{"formula": "K3GeAsSe7", "sg": "P-1", "xc": "ML-r2SCAN+rVV10", "predicted minimum vertical gap between the valence and conduction bands [eV]": 1.7}